compound  space group  case  functional  remark  ionization energy [eV]
(001) BaSnBr4 surface  P4/nmm, no. 129  from the bulk band edges  ML-r2SCAN+rVV10  -  6.2
(101) Al2Si2O7 surface  P21/c, no. 14  from the bulk band edges  ML-hybrid DFT (HSE06)  -  9.4
(001) Cs2SmP2S7 surface  C2, no. 5  from the bulk band edges  ML-r2SCAN+rVV10  4f levels left out  4.5
(100) cubic nickelous oxide surface  -  from the bulk band edges  ML-hybrid DFT (HSE06)  -  5.7
(100) calcium metatantalate surface  Pbam, no. 55  from the bulk band edges  ML-hybrid DFT (HSE06)  -  8.0
ThCuPo2I3  C2/m  (110) surface, from the bulk band edges  ML-r2SCAN+rVV10  -  5.5
(0001) nitrate of potash surface  P63/mmc, no. 194  from the bulk band edges  ML-hybrid DFT (HSE06)  -  6.5
(20-1) calcium diazide surface  C2, no. 5  from the bulk band edges  ML-DFT (r2SCAN)  -  6.6
(010) C14H12BrNO2 surface  Pc, no. 7  from the bulk band edges  ML-DFT (r2SCAN)  -  5.5
(10-11) KYbO2 surface  R-3m, no. 166  from the bulk band edges  ML-DFT (r2SCAN)  -  2.7
(001) calcium tetrafluoroborate surface  P21/c, no. 14  from the bulk band edges  ML-DFT (r2SCAN)  -  10.5
(110) magnesium germanium nitride surface  I-42d, no. 122  from the bulk band edges  ML-hybrid DFT (HSE06)  -  6.4
(111) K7LiCd7H21Cl surface  Fdd2, no. 43  from the bulk band edges  ML-r2SCAN+rVV10  -  4.9
(10-10) SrMg5As4 surface  P-3m1, no. 164  from the bulk band edges  ML-hybrid DFT (HSE06)  -  4.0
(101) BaPdF4 surface  I4/mcm, no. 140  from the bulk band edges  ML-DFT (r2SCAN)  -  5.4
(110) Rb8ZrMo6O24 surface  C2/m, no. 12  from the bulk band edges  ML-DFT (r2SCAN)  -  6.9